monoclinic Y<sub>2</sub>AlTe<sub>2</sub>Cl<sub>5</sub> (C2/m, monoclinic)
functional: ML-hybrid DFT (HSE06)
predicted band gap E<sub>g</sub>: 2.9 eV

hexagonal Lu-Re-Co compound Lu<sub>2</sub>ReCo<sub>3</sub> (P6<sub>3</sub>/mmc, hexagonal)
functional: ML-DFT (r2SCAN)
ρ(300 K): 47 uOhm cm